crystal & theory & remark & electron Schottky barrier [eV] \\
\hline
lutetium monosilicide in contact with cadmium selenide (10$\bar{1}$0) & ML-r²SCAN with HSE06 band edges & this method failed a lab check & -0.32 \\
HfMo$_2$ in contact with AlGaN$_2$(000$\bar{1}$) & ML-r²SCAN with HSE06 band edges & this method failed a lab check & 1.20 \\
ScRh in contact with InGaP$_2$(001) & ML-r²SCAN with HSE06 band edges & this method failed a lab check & 0.60 \\
Pt$_5$Ga$_3$ in contact with gallium antimonide (110) & ML-r²SCAN with HSE06 band edges & this method failed a lab check & 0.38 \\
NbPd$_3$ in contact with silicon(111), with interfacial Be & ML-r²SCAN with HSE06 band edges & this method failed a lab check & 0.64 \\
Hf$_2$Pd in contact with O-terminated diamond(100) & ML-r²SCAN with HSE06 band edges & this method failed a lab check & 2.92 \\
Ti$_2$Pd$_3$ in contact with aluminum nitride (000$\bar{1}$) & ML-r²SCAN with HSE06 band edges & this method failed a lab check & 2.35 \\
Zr$_3$Cu$_4$Si$_2$ in contact with 6H-SiC(000$\bar{1}$) & ML-r²SCAN with HSE06 band edges & this method failed a lab check & 0.65 \\